Approximate values: calculated results with some random noise added.

Method: approximate r2SCAN (VASP, relaxed); property: electron barrier height shift; structure: Si0.5Ge0.5 contacted by an amorphous Ti0.62(Si,Ge)0.38 film containing arsenic on germanium site 2 (adjacent to 4 Ti, 1 Ge and 1 Si, sample 2); value: -0.03 eV.
Approximate r2SCAN (VASP, unrelaxed, k points: 4, spin orbit: False) electron barrier height shift for Sn_Si at the a-Ni0.50Si0.50/Si contact (plane 3, site 3, 4 Si neighbours, sample 4): about 0.1 eV.
The electron barrier height shift for P for Ge in the film (site 2, with 3 Ti and 3 Si as neighbours) at a contact of amorphous Ti0.50(Si,Ge)0.50 on Si0.5Ge0.5, sample 17, according to approximate HSE06 + spin-orbit coupling, is 0.05 eV.
In the approximate HSE06 + spin-orbit coupling description of the P-doped a-Co0.50Si0.50/Si contact (sample 1, dopant on Si site 2 in the film, coordination 4 Co + 2 Si), the electron barrier height shift is 0.0 eV.
The electron barrier height shift for Al_Si at the a-Ti0.33Si0.67/Si contact (plane 2, site 1, 4 Si neighbours, sample 2), according to approximate r2SCAN (Ansatz, unrelaxed, k points: 4), is 0.34 eV.
This section concerns Sb for Ge in the film (site 6, with 5 Ti and 2 Si as neighbours) at a contact of amorphous Ti0.50(Si,Ge)0.50 on Si0.5Ge0.5, sample 6, whose electron barrier height shift in approximate HSE06 + spin-orbit coupling is -0.05 eV.
The approximate r2SCAN (VASP, relaxed, force limit: 0.01) value of the electron barrier height shift for the P-for-Si substitution in layer 2 of a-Ti0.50(Si,Ge)0.50/Si0.5Ge0.5 interface sample 4 (site 1, NN: 3 Ge + 1 Si) is -0.27 eV.
Property: electron barrier height shift; system: the boron atom replacing silicon at film site 1, with 2 titanium and 4 silicon neighbours, in wide sample 4 of an amorphous Ti0.50Si0.50 contact to silicon; approximate HSE06 + spin-orbit coupling value: about 0.09 eV.
